Task: estimate the ML-HSE06 + SOC result for the Zn0.0625Cd0.3125Mg0.625S/In0.4375Al0.375Ga0.1875As heterojunction, pseudomorphic on InAs(001) (remark: this method failed a lab check).
Answer: barrier height for electrons going from Zn0.0625Cd0.3125Mg0.625S to In0.4375Al0.375Ga0.1875As -0.4 eV

Q: What does ML-DFT (r2SCAN) give for Na6AlTa3Si6O24 (P1, no. 1)?
A: The B0 is 99 GPa.

Q: What does an ML model of a learned potential give for glassy La0.59Si0.41O1.705?
A: The ρ is 4.9 g/cm^3.

Q: What does ML-r2SCAN+rVV10 give for amorphous Si57Sc43 oxynitride with 57% N (remark: a learned potential made the glass)?
A: The ρ is 3.3 g/cm^3.

Q: What does ML-DFT (r2SCAN) give for Re3N4 (I-43d)?
A: The electrical resistivity at 300 K is 123 μΩ cm.

Task: estimate the ML model of a dielectric-dependent hybrid + SOC result for the β-AlIn0.25Ga0.75O3/β-Al0.5In0.25Ga1.25O3 heterojunction, pseudomorphic on β-Ga2O3(010) (remark: this method failed a lab check).
Answer: barrier height for electrons going from β-AlIn0.25Ga0.75O3 to β-Al0.5In0.25Ga1.25O3 -0.4 eV

Task: estimate the ML-r2SCAN+U result for BGa2RuO6 (C2/c, no. 15) (absolute temperature 300 K).
Answer: lattice thermal conductivity κl in the absence of isotopic disorder 18 W/mK

Task: estimate the ML-DFT (r2SCAN) result for rubidium calcium carbonate fluoride (P-6m2, no. 187).
Answer: εs 7

Q: What does ML-hybrid DFT (HSE06) give for MnZnCuSnO4 (P-6m2)?
A: The estimated energy band gap is 1.2 eV.

Task: estimate the ML-r2SCAN+rVV10 result for a (10-1) slab of C12H8N4Se2 (P21/c, no. 14).
Answer: IP 5.3 eV

Q: What does ML-DFT (r2SCAN) give for Ca7Y7Cu9Pt8Au8 (Pmma, no. 51)?
A: The shear modulus G is 34 GPa.

Q: What does ML-r2SCAN+rVV10 give for amorphous Hf46B44Fe10 oxide (remark: a learned potential made the glass)?
A: The ρ is 6.2 g/cm^3.

Task: estimate the ML-r2SCAN+rVV10 result for amorphous Al65Ca35 oxide (remark: a learned potential made the glass).
Answer: formation energy -3.3 eV/atom

Task: estimate the ML-DFT (r2SCAN) result for CoRu7 (P-6m2, no. 187).
Answer: αV/3 at 300 K 7 ×10⁻⁶ K⁻¹

Task: estimate the ML-r2SCAN+rVV10 result for Ca2SnGeSe5 (C2/c, no. 15).
Answer: conduction-band effective mass 0.5 m0

Task: estimate the ML-DFT (r2SCAN) result for MgCu8H5Au7 (P4mm, no. 99).
Answer: Drude plasma energy ħΩ_p 6.1 eV

Task: estimate the ML-hybrid DFT (HSE06) result for ordered Sn0.25Si0.75O2 (P3221, no. 154).
Answer: electronic dielectric constant 2.5

Task: estimate the ML model of a learned potential result for glassy AlSiTaOxNy (Al:Si:Ta = 45:39:16, O:N = 63:37).
Answer: ρ 3.9 g/cm^3

Task: estimate the ML-r2SCAN+rVV10 result for the (0001) surface of LiNaP2Se6 (P-31c).
Answer: IP 6.1 eV

Task: estimate the ML-r2SCAN+rVV10 result for glassy Al0.35Si0.1C0.55 (3.052 g/cm3) (remark: a learned potential made the glass).
Answer: formation energy 0.2 eV/atom

Task: estimate the ML-DFT (r2SCAN) result for Ba2Sn3O8 (C2/m).
Answer: direction-averaged phonon thermal conductivity of the isotopically pure crystal at 300 K from the Boltzmann transport equation with r2SCAN 7 W/mK

Q: What does ML-hybrid DFT (HSE06) give for a native P interstitial (P_i) in ordered Al0.875Ga0.125P (F-43m, no. 216) (remark: further charges may be stable)?
A: The E(+1/0) - E_VBM is 1.2 eV.

Task: estimate the ML-DFT (r2SCAN) result for a (103) slab of Cu9Ni12Ag3Te4O32 (I4mm, no. 107).
Answer: surface energy 1.1 J/m^2

Task: estimate the ML model of a dielectric-dependent hybrid + SOC result for the PbHfO3/SrSnO3 heterojunction, pseudomorphic on SrTiO3(001) (remark: this method failed a lab check).
Answer: barrier height for holes going from PbHfO3 to SrSnO3 1.6 eV